Estimates for ideal, clean interfaces

Compound; Method; Remark; Interfacial work of separation [J m-2]
Pnma Ni2Si(100) on Fm-3m HfO2(110); ML-r2SCAN+rVV10; this method failed a lab check: work of separation; 1.8
P6_3/mmc MoTe2(0001) covered by R-3m Bi3Se4(0001); ML-r2SCAN+rVV10; this method failed a lab check: work of separation; 0.2
I4/mcm Ba3SiO5(001) covered by Fm-3m K2SnCl6(100); ML-r2SCAN+rVV10; -; 0.7
Pnma ZrGe(110) on R-3 TiNb3O6(10-11); ML-r2SCAN+rVV10; this method failed a lab check: work of separation; 1.4